These calculated values have been blurred a little, so none is exact

crystal & symmetry & case & method & remark & result \\
\hline
β-gallium oxide & - & complex of a substitutional aluminum impurity at the gallium site and a substitutional nitrogen impurity at the oxygen site (AlGa–NO) & approximate DFT-HSE06 & - & acceptor ionization energy (0/-) 2.19 eV \\
monoclinic zirconia & - & complex of a substitutional carbon impurity at the oxygen site and a substitutional germanium impurity at the zirconium site (CO–GeZr) & approximate DFT-HSE06 & - & pair binding energy (neutral pair from neutral constituents, > 0 is attractive) 1.44 eV \\
HfZrO4 & Pc & La on Zr's site next to Ta on Hf's site, an ordered alloy & approximate DFT-HSE06 & - & (+/0) defect level above the top of the valence band 0.53 eV \\
alpha-alumina & - & complex of a substitutional calcium impurity at the aluminum site and a substitutional gallium impurity at the aluminum site (CaAl–GaAl) & approximate DFT-HSE06 & - & pair binding energy (neutral pair from neutral constituents, > 0 is attractive) -0.2 eV \\
monoclinic hafnium oxide & No. 14 & complex of a substitutional yttrium impurity at the hafnium site and fluorine at an interstitial site ($\mathrm{Y_{Hf}}$–$\mathrm{F_{i}}$) & approximate DFT-HSE06 & Y_Hf–F_i(0) can rearrange into a lower defect; the host may rearrange around Y_Hf–F_i(0); Y_Hf–F_i can rearrange into a lower defect; the host may rearrange around F_i(0); F_i can rearrange into a lower defect & pair binding energy (neutral pair from neutral constituents, > 0 is attractive) 1.08 eV \\
wurtzite gallium nitride & No. 186 & complex of a substitutional boron impurity at the gallium site and the nitrogen self-interstitial ($\mathrm{B_{Ga}}$–$\mathrm{N_{i}}$) & approximate DFT-HSE06 & - & pair binding energy (E$_{F}$ = E$_{v}$ + E$_{g}$/2, > 0 is attractive) 1.37 eV \\
cubic Y2O3 & Ia-3 & vacancy of O next to interstitial H & approximate DFT-HSE06 & the atom fills the vacancy & (3+/+) defect level above the top of the valence band 1.8 eV \\
2H-aluminum nitride & - & complex of a substitutional titanium impurity at the aluminum site and a substitutional zirconium impurity at the aluminum site (TiAl–ZrAl) & approximate DFT-HSE06 & - & pair binding energy ($\mathrm{Ti_{Al}}^{-}$ + $\mathrm{Zr_{Al}}^{-}$ -> ($\mathrm{Ti_{Al}}$-$\mathrm{Zr_{Al}}$)$^{2-}$, > 0 is attractive) 0.65 eV \\
diamond cubic Si & Fd-3m & In on Si's site next to interstitial F & approximate DFT-HSE06 & - & pair binding energy (p-type limit, E$_{F}$ = E$_{v}$, > 0 is attractive) 0.67 eV \\
CaF2 & Fm-3m & La on Ca's site next to Na on Ca's site & approximate DFT-HSE06 & - & (+/0) defect level above the top of the valence band 0.24 eV \\
zinc-blende ZnTe & - & interstitial gallium diffusion, q = +1 & approximate DFT-HSE06 & - & migration energy (E$_{m}$) for three-dimensional transport 1.53 eV \\
zirconium silicate & No. 141 & complex of a substitutional fluorine impurity at the oxygen site and a substitutional phosphorus impurity at the silicon site (FO–PSi) & approximate DFT-HSE06 & some electrons of F_O–P_Si(-4) may be the host's own; the host may rearrange around F_O(-1); some electrons of P_Si(-3) may be the host's own & pair binding energy ($\mathrm{F_{O}}^{-}$ + $\mathrm{P_{Si}}^{3-}$ -> ($\mathrm{F_{O}}$-$\mathrm{P_{Si}}$)$^{4-}$, > 0 is attractive) 1.78 eV \\